Values estimated by a neural network for known or invented materials (not calculations)

According to ML-r2SCAN+rVV10, In5Sb2H15S3 (space group P21) (remark: without LO-TO splitting) has a highest-frequency Γ mode without LO–TO splitting of 2476 cm⁻¹. At the ML-r2SCAN meta-GGA level, ZrAg/Ga2AsP(110) shows an interfacial energy of -0.67 J/m². At the ML-r2SCAN+rVV10 level, a (10-2)-oriented surface of monoclinic Rb2TeBr6 (rubidium hexabromotellurate(IV)) (space group P2_1/c, monoclinic) shows an IP of 6.34 eV. According to ML-r2SCAN with HSE06 band edges, a substitutional Au impurity at the Mg site (Au_{Mg}) in orthorhombic MgBaO2 (space group Cmcm, orthorhombic) (remark: further charges may be stable) has a charge-state transition level (0/+1) referenced to the VBM of 1.67 eV. At the ML-HSE06 hybrid DFT level, Ba2SrCrN4 (space group Pmmn) shows an estimated bandgap energy of 1.99 eV. According to ML-r2SCAN meta-GGA, orthorhombic AlBa3O5 (space group Pnma, orthorhombic) has a heat of formation of -2.87 eV/atom. According to ML-r2SCAN+rVV10 with HSE06 band edges, P-6m2 WN(10-10) on F-43m CdSe(100) (remark: this method failed a lab check) has an n-type barrier height of 0.63 eV. At the ML model of the study of adsorption in HSE06+D4 (starting from r2SCAN's structures) level, the (111) cubic Co7Fe surface (space group Fm-3m, cubic) shows an energy of adsorption of nitrogen from D4-corrected HSE06 of -0.53 eV. According to ML-r2SCAN meta-GGA, SrLuScO2 (space group P6mm) has an estimated bandgap energy of 0.00 eV. According to ML-r2SCAN and r2SCAN+rVV10, monoclinic ZrTeO4 (space group P2/m, monoclinic) has an optical dielectric constant of 4.84. At the ML-HSE06 + SOC level, the interface of GaAs with InP1−xSbx (x = 0.3125), coherently strained to (001)-oriented InP (remark: this method failed a lab check) shows a hole barrier from the first layer into the second layer of -0.15 eV. At the ML-HSE06 hybrid DFT level, trigonal InAgC2Se6 (space group P-31c, trigonal) shows an optical dielectric constant of 6.98. According to ML-r2SCAN meta-GGA, RuRhCuSi (space group F-43m) has a bulk modulus B of 248 GPa. According to ML-r2SCAN+U+rVV10 and HSE06, KRb2MnVBr7 (space group Pmc21) has a static relative permittivity of 7.0. At the ML-r2SCAN meta-GGA level, tetragonal Zn4Rb12I15Cl5 (space group P4bm, tetragonal) shows a heat of formation of -1.55 eV/atom. At the ML-r2SCAN meta-GGA level, orthorhombic Ti5W5Si6 (space group Amm2, orthorhombic) shows an estimated bandgap energy of 0.00 eV. According to ML-r2SCAN+rVV10, non-crystalline Al0.4Ta0.37C0.23 (mass density 3.429 g cm⁻³) (remark: a learned potential made the glass) has an elastic modulus (E) of 339 GPa. According to ML-r2SCAN meta-GGA, tetragonal InYSr (space group P4/nmm, tetragonal) has a heat of formation of -0.45 eV/atom. At the ML-r2SCAN meta-GGA level, Sr2Cu3O5 (space group Cmmm) shows a direction-averaged coefficient of linear thermal expansion (CLTE) at 300 K of 12.1 ppm/°C. At the ML model of the study of adsorption in HSE06+D4 (starting from r2SCAN's structures) level, the (110) tetragonal Ga2PoS4 surface (space group I4/m, tetragonal) shows an energy of adsorption of hydrogen from D4-corrected HSE06 of 0.51 eV. At the ML-r2SCAN+rVV10 level, Se-As glass (10 at.% As, balance Se) (remark: a learned potential made the glass) shows a formation energy E_f of 0.07 eV/atom. At the ML-r2SCAN meta-GGA level, WSr on amorphous SiO2 (remark: a learned potential made the glass) shows an unrelaxed work of adhesion of 2.52 J/m². According to ML-r2SCAN+rVV10, monoclinic C11H13BeAsO6 (space group P2_1, monoclinic) has a conduction-band effective mass of 5.5 m₀. At the ML-r2SCAN+rVV10 level, a La(001) coating on NaTaO3(120) (remark: this method failed a lab check) shows a separation work of 1.70 J/m².